amorphous Si50Al50 oxynitride with 27% N / ML-r2SCAN with HSE06's shift (remark: a learned potential made the glass; this method failed a lab check) / predicted Tauc gap energy ET: 5.47 eV
PrTlP2 in R-3m, (10-14) surface, from the bulk band edges / ML-DFT-HSE06 (remark: 4f levels left out) / IP: 4.34 eV
junction between InAlAs (In fraction 0.125) and In0.25Al0.625Ga0.125As0.3125Sb0.6875, coherently strained to (001)-oriented In0.9375Ga0.0625P / ML-HSE06 + SOC (remark: this method failed a lab check) / Ev(In0.125Al0.875As) - Ev(In0.25Al0.625Ga0.125As0.3125Sb0.6875): -0.85 eV
RbSbSe2 in C2/c / ML-DFT-r2SCAN / clamped-ion dielectric permittivity ε(∞): 5.70
junction between PbZr0.25Hf0.75O3 and Sr0.5Pb0.5SnO3, coherently strained to (001)-oriented SrTiO3 / an ML model of a dielectric-dependent hybrid + SOC (remark: this method failed a lab check) / Ec(Sr0.5Pb0.5SnO3) - Ec(PbZr0.25Hf0.75O3): 0.03 eV
amorphous Ge28As16Se56 (at.%) / ML-r2SCAN+rVV10 (remark: a learned potential made the glass) / Young's modulus (Y): 19.6 GPa
Y4SnV3 in Pm-3m / ML-r2SCAN+rVV10 / predicted energy gap: 0.00 eV
NpNd2Na5I6O24 in P-1, at 300 K / ML-DFT-r2SCAN / phonon thermal conductivity of the isotopically pure crystal: 1.16 W m⁻¹ K⁻¹